Estimates, from a fitted model

For each compound: ML-estimated lattice constant a [Å]; ML-estimated atomic volume [Å³/atom]; ML-estimated bulk modulus K [GPa]
cubic KAsS2 [Fm-3m], 9.28 28 15
Ca3MnH7 [P63/mmc], 6.91 11.0 54
hexagonal chromium molybdenum boride (Cr0.24Mo0.76B2) [P6/mmm], 3.092 8.4 280
cubic yttrium indium oxide (Y3InO) [Pm-3m], 4.736 22 90
HoO [Pm-3m], 4.277 13.8 150
SrGeF6 [R-3], 5.663 14.8 11
tetragonal CeSe0.185Te1.665 [P4/nmm], 5.433 30 60
tetragonal Na2RuGeO5 [P4/nmm], 6.43 12.5 73
hexagonal intermetallic SrZnIn [P63/mmc], 5.101 28 38
hexagonal intermetallic PrZnNi [P-62m], 7.21 19.5 70
rhombohedral strontium yttrium rhodium oxide (Sr3YRhO6) [R-3c], 9.58 14.2 130
tetragonal Ca4SF6 [P42/nmc], 6.204 15.0 73
rhombohedral cesium titanium copper fluoride (Cs2TiCu3F12) [R-3m], 7.40 16.0 31
cubic BaSn0.97Sb0.03O3 [Pm-3m], 4.164 13.9 170
tetragonal SmIr2Ge0.6P1.4 [P4/nmm], 6.018 16.8 180
hexagonal zirconium hafnium cobalt phosphide (Zr0.02Hf1.98Co12P7) [P-6], 9.07 11.7 210
hexagonal S2Ge0.2P0.8C [P63/mmc], 9.68 23 12
tetragonal intermetallic CeAl3In [I4mm], 4.509 22 74
trigonal C6H15P2OBr3 [P-3], 9.72 12.4 9
tetragonal iridium chromium oxide (Ir0.96Cr0.04O2) [P42/mnm], 4.556 10.6 300
tetragonal copper scandium aluminum telluride (Cu0.25Sc0.75AlTe2) [I-42d], 8.76 27 41
cubic aluminum chromium cadmium selenide (Al0.01Cr2Cd0.99Se3.93) [Fd-3m], 10.99 22 79
trigonal cesium gallium tin telluride (Cs2Ga6Sn3Te14) [P-3m1], 8.42 35 19
tetragonal BAlIn5 [P4/mmm], 5.210 22 55